Surrogate-model predictions

We ran ML-hybrid DFT (HSE06) on the C_N–Ba_Al complex in w-aluminium nitride and found that its pairing energy for Ba_Al^• + C_N^••• → (Ba_Al-C_N)^•••• (isolated defects minus complex) is 3.9 eV.
When the K_i–Be_Ga complex in CuAu-type In0.5Ga0.5As (ordered alloy phase) is calculated with ML-hybrid DFT (HSE06), the pairing energy for Fermi energy at the conduction band edge (isolated defects minus complex) is 0.36 eV.